Values estimated by a neural network for possibly hypothetical materials.

When Ge/Al0.375Ga0.625P0.5Sb0.5 on GaAs(001) is calculated with ML-HSE06 + spin-orbit coupling (remark: this method failed a lab check), the valence band lineup (Ge measured from Al0.375Ga0.625P0.5Sb0.5) is 0.4 eV.
When AlPSb (50% Sb)/InAsP (87.5% P) (substrate: In0.75Ga0.25As(110)) is calculated with ML-HSE06 + spin-orbit coupling (remark: this method failed a lab check), the valence band lineup (AlP0.5Sb0.5 measured from InAs0.125P0.875) is 0.3 eV.
When In0.625Al0.375As0.375P0.625/InAlAs (18.75% In) (substrate: InP(110)) is calculated with ML-HSE06 + spin-orbit coupling (remark: this method failed a lab check), the valence band lineup (In0.625Al0.375As0.375P0.625 measured from In0.1875Al0.8125As) is -0.1 eV.
We ran ML-HSE06 + spin-orbit coupling on CdSTe (6.25% Te)/InAlAs (37.5% In) (substrate: Ge0.90625Sn0.09375(110)) (remark: this method failed a lab check) and found that its valence band lineup (CdS0.9375Te0.0625 measured from In0.375Al0.625As) is -0.9 eV.
We ran ML-HSE06 + spin-orbit coupling on In0.875Ga0.125As0.375P0.625/InAsP (75% P) (substrate: AlAs0.375Sb0.625(001)) (remark: this method failed a lab check) and found that its valence band lineup (In0.875Ga0.125As0.375P0.625 measured from InAs0.25P0.75) is 0.1 eV.
When SiGe (90.625% Ge)/SiGe (15.625% Ge) (substrate: GaAs(110)) is calculated with ML-HSE06 + spin-orbit coupling (remark: this method failed a lab check), the valence band lineup (Si0.09375Ge0.90625 measured from Si0.84375Ge0.15625) is 0.4 eV.
When In0.25Ga0.75As0.25P0.75/InGaP (6.25% In) (substrate: GaAs(110)) is calculated with ML-HSE06 + spin-orbit coupling (remark: this method failed a lab check), the valence band lineup (In0.25Ga0.75As0.25P0.75 measured from In0.0625Ga0.9375P) is 0.0 eV.
We ran ML-HSE06 + spin-orbit coupling on ZnO/InAlN (6.25% In) (substrate: Al0.5Ga0.5N(0001)) (remark: this method failed a lab check) and found that its valence band lineup (ZnO measured from In0.0625Al0.9375N) is 0.7 eV.
When In0.5Al0.1875Ga0.3125As/In0.875Al0.125As0.1875P0.8125 on InP(001) is calculated with ML-HSE06 + spin-orbit coupling (remark: this method failed a lab check), the valence band lineup (In0.5Al0.1875Ga0.3125As measured from In0.875Al0.125As0.1875P0.8125) is 0.3 eV.
When MgSSe (6.25% Se)/Al0.25Ga0.75As0.625P0.375 (substrate: InP(001)) is calculated with ML-HSE06 + spin-orbit coupling (remark: this method failed a lab check), the valence band lineup (MgS0.9375Se0.0625 measured from Al0.25Ga0.75As0.625P0.375) is -2.1 eV.
When Si0.25Ge0.75/Al0.9375Ga0.0625As0.9375Sb0.0625 on Si(001) is calculated with ML-HSE06 + spin-orbit coupling (remark: this method failed a lab check), the valence band lineup (Si0.25Ge0.75 measured from Al0.9375Ga0.0625As0.9375Sb0.0625) is 0.7 eV.
When SiGe (65.625% Ge)/Si0.6875Ge0.1875Sn0.125 (substrate: GaAs(001)) is calculated with ML-HSE06 + spin-orbit coupling (remark: this method failed a lab check), the valence band lineup (Si0.34375Ge0.65625 measured from Si0.6875Ge0.1875Sn0.125) is 0.1 eV.
We ran ML-HSE06 + spin-orbit coupling on In0.25Ga0.75As/Al0.375Ga0.625As on GaAs(001) (remark: this method failed a lab check) and found that its valence band lineup (In0.25Ga0.75As measured from Al0.375Ga0.625As) is 0.3 eV.
We ran ML-HSE06 + spin-orbit coupling on In0.875Al0.125P/In0.1875Al0.6875Ga0.125As on InP(001) (remark: this method failed a lab check) and found that its valence band lineup (In0.875Al0.125P measured from In0.1875Al0.6875Ga0.125As) is -0.2 eV.
When CdS0.625Se0.375/InAs0.25P0.625Sb0.125 on GaAs0.1875Sb0.8125(001) is calculated with ML-HSE06 + spin-orbit coupling (remark: this method failed a lab check), the valence band lineup (CdS0.625Se0.375 measured from InAs0.25P0.625Sb0.125) is -1.0 eV.
When In0.1875Ga0.8125As0.6875P0.3125/In0.625Al0.25Ga0.125As0.3125P0.6875 (substrate: GaP(110)) is calculated with ML-HSE06 + spin-orbit coupling (remark: this method failed a lab check), the valence band lineup (In0.1875Ga0.8125As0.6875P0.3125 measured from In0.625Al0.25Ga0.125As0.3125P0.6875) is 0.2 eV.
We ran ML-HSE06 + spin-orbit coupling on InGaAs (37.5% In)/Al0.375Ga0.625As0.75P0.25 (substrate: InP(001)) (remark: this method failed a lab check) and found that its valence band lineup (In0.375Ga0.625As measured from Al0.375Ga0.625As0.75P0.25) is 0.1 eV.
When InGaAs (43.75% In)/ZnSe (substrate: GaAs(001)) is calculated with ML-HSE06 + spin-orbit coupling (remark: this method failed a lab check), the valence band lineup (In0.4375Ga0.5625As measured from ZnSe) is 1.1 eV.
We ran ML-HSE06 + spin-orbit coupling on InGaAs (56.25% In)/Al0.5Ga0.5As0.3125Sb0.6875 (substrate: GaSb(001)) (remark: this method failed a lab check) and found that its valence band lineup (In0.5625Ga0.4375As measured from Al0.5Ga0.5As0.3125Sb0.6875) is -0.1 eV.
When CdMgSe (68.75% Cd)/In0.5Ga0.5As0.25Sb0.75 (substrate: GaSb(001)) is calculated with ML-HSE06 + spin-orbit coupling (remark: this method failed a lab check), the valence band lineup (Cd0.6875Mg0.3125Se measured from In0.5Ga0.5As0.25Sb0.75) is -1.6 eV.
When GaAs/In0.0625Al0.6875Ga0.25P (substrate: GaSb(001)) is calculated with ML-HSE06 + spin-orbit coupling (remark: this method failed a lab check), the valence band lineup (GaAs measured from In0.0625Al0.6875Ga0.25P) is 0.5 eV.
When SiGe (3.125% Ge)/SiGe (65.625% Ge) (substrate: Ge(001)) is calculated with ML-HSE06 + spin-orbit coupling (remark: this method failed a lab check), the valence band lineup (Si0.96875Ge0.03125 measured from Si0.34375Ge0.65625) is -0.3 eV.
We ran ML-HSE06 + spin-orbit coupling on Al0.0625Ga0.9375As0.1875Sb0.8125/InAlP (81.25% In) (substrate: InAs(001)) (remark: this method failed a lab check) and found that its valence band lineup (Al0.0625Ga0.9375As0.1875Sb0.8125 measured from In0.8125Al0.1875P) is 0.8 eV.
When CdSeTe (75% Te)/CdMgTe (43.75% Cd) (substrate: CdTe(110)) is calculated with ML-HSE06 + spin-orbit coupling (remark: this method failed a lab check), the valence band lineup (CdSe0.25Te0.75 measured from Cd0.4375Mg0.5625Te) is 0.3 eV.
We ran ML-HSE06 + spin-orbit coupling on AlGaAs (93.75% Al)/Al0.0625Ga0.9375As0.5625P0.4375 (substrate: Ge(110)) (remark: this method failed a lab check) and found that its valence band lineup (Al0.9375Ga0.0625As measured from Al0.0625Ga0.9375As0.5625P0.4375) is -0.4 eV.
We ran ML-HSE06 + spin-orbit coupling on In0.625Ga0.375As0.875Sb0.125/InAs0.375P0.625 on GaAs(001) (remark: this method failed a lab check) and found that its valence band lineup (In0.625Ga0.375As0.875Sb0.125 measured from InAs0.375P0.625) is 0.5 eV.
When Zn0.4375Mg0.5625S0.6875Te0.3125/In0.6875Al0.3125As on ZnSe(001) is calculated with ML-HSE06 + spin-orbit coupling (remark: this method failed a lab check), the valence band lineup (Zn0.4375Mg0.5625S0.6875Te0.3125 measured from In0.6875Al0.3125As) is -0.8 eV.
We ran ML-HSE06 + spin-orbit coupling on InGaAs (37.5% In)/GaAs (substrate: Ge(110)) (remark: this method failed a lab check) and found that its valence band lineup (In0.375Ga0.625As measured from GaAs) is 0.2 eV.
When In0.125Al0.875As0.25Sb0.75/AlAsSb (75% Sb) (substrate: Al0.875Ga0.125Sb(110)) is calculated with ML-HSE06 + spin-orbit coupling (remark: this method failed a lab check), the valence band lineup (In0.125Al0.875As0.25Sb0.75 measured from AlAs0.25Sb0.75) is 0.0 eV.
When In0.5625Al0.0625Ga0.375As/GaSb (substrate: InP(110)) is calculated with ML-HSE06 + spin-orbit coupling (remark: this method failed a lab check), the valence band lineup (In0.5625Al0.0625Ga0.375As measured from GaSb) is -0.9 eV.
We ran ML-HSE06 + spin-orbit coupling on InGaAs (43.75% In)/ZnMgSe (93.75% Zn) (substrate: GaAs(001)) (remark: this method failed a lab check) and found that its valence band lineup (In0.4375Ga0.5625As measured from Zn0.9375Mg0.0625Se) is 1.1 eV.
When Zn0.625Cd0.375Se0.5Te0.5/Al0.9375Ga0.0625As0.3125Sb0.6875 (substrate: GaSb(001)) is calculated with ML-HSE06 + spin-orbit coupling (remark: this method failed a lab check), the valence band lineup (Zn0.625Cd0.375Se0.5Te0.5 measured from Al0.9375Ga0.0625As0.3125Sb0.6875) is -0.6 eV.